These calculated values have been blurred a little, so none is exact

| Formula | Symmetry | System | Functional | Remark | Result |
|---|---|---|---|---|---|
| Al2O3 | R-3c | Ge_Al–V_Al complex [-2], corundum | approximate HSE06 | - | migration barrier (within the (0 0 1) plane) 2.32 eV |
| GaP | F-43m | vacancy-mediated La diffusion, zinc-blende, on Ga's site, paired with a vacancy of Ga, charge -3 | approximate HSE06 | The r2SCAN search in 216 sites also met a path whose top is at only about 2.2 eV | migration energy (in all three dimensions) 2.89 eV |
| hcp Ti | - | Ag_Ti + V_Ti complex | approximate r2SCAN | - | activation energy for migration (within the (0 0 1) plane) 0.89 eV |
| GaAs | F-43m | B hopping via vacancies, zinc-blende, on Ga's site, paired with a vacancy of Ga, charge -3 | approximate HSE06 | - | energy barrier for diffusion (excluding formation) (in all three dimensions) 3.21 eV |
| TaC | Fm-3m | vacancy-mediated germanium diffusion, rock-salt, on Ta's site, paired with a vacancy of Ta | approximate r2SCAN | The lowest form has the vacancy as far from the guest as the definition allows, so they may repel, and be kept together only by the definition | migration barrier (in all three dimensions) 4.67 eV |
| MoS2 | P63/mmc | interstitial Ar in charge state 0, bulk 2H | approximate r2SCAN | r2SCAN's barrier changed by -0.35 eV from the smaller supercell to the larger, so it may not be converged in the cell's size | long-range migration barrier (within the (0 0 1) plane) 1.1 eV |
| GeO2 | P42/mnm | migration of interstitial beryllium, rutile, charge +2 | approximate r2SCAN | - | kinetic barrier to long-range diffusion (along [0 0 1]) 0.78 eV |
| TiO2 | P42/mnm | cobalt migration by the interstitial mechanism, rutile, charge +3 | approximate r2SCAN | 1 of the search's elastic bands or relaxations gave no result, which could hide a lower path; The test that the top is a first-order saddle didn't settle; At the highest saddle the closed shell isn't the lowest electronic state; If the spin changes on the way, to 2 unpaired electrons, the barrier in r2SCAN could be as low as 1.09 eV; If the spin changes on the way, to 2 unpaired electrons, the barrier in HSE06 could be as low as 0.88 eV; If the spin changes on the way, to 4 unpaired electrons, the barrier in r2SCAN in the smaller cell could be as low as 1.37 eV | long-range migration barrier (along [0 0 1]) 2.21 eV |